{"formula": "BaNiGaO4", "sg": "R-3", "xc": "ML-r²SCAN+U", "estimated energy band gap [eV]": 0.89}
{"formula": "Ta6AgAu(201) surface", "sg": "Pm-3", "xc": "ML-DFT-r2SCAN", "E_surf [J m-2]": 2.47}
{"formula": "Ca5Sn2N6", "sg": "Pbam", "case": "(100) surface, from the bulk band edges", "xc": "ML-DFT-HSE06", "valence band maximum below the vacuum level [eV]": 3.25}
{"formula": "SrZn2Ge2O7", "sg": "Cmcm", "case": "Ge vacancy, in the growth that favours it most", "xc": "ML-r²SCAN with HSE06 band edges", "remark": "further charges may be stable", "defect formation energy with EF halfway between the VBM and CBM [eV]": 5.33}
{"formula": "Cu16MgHg7Ge8S32(100) surface", "sg": "Cm", "case": "from the bulk band edges", "xc": "ML-DFT-HSE06", "valence band maximum below the vacuum level [eV]": 5.58}
{"formula": "ScNbFe3Al", "sg": "R3m", "xc": "ML-DFT-r2SCAN", "plasma frequency ωp [eV]": 2.46}
{"formula": "ML WS2 covered by a-Zn0.7Ti0.3O1.11N0.12", "xc": "ML-r²SCAN with hybrid band edges", "remark": "a learned potential made the glass; this method failed a lab check", "electron tunneling barrier [eV]": 1.09}
{"formula": "K3TcO5", "sg": "P3121", "xc": "ML-DFT-r2SCAN", "mh [m₀]": 30.1}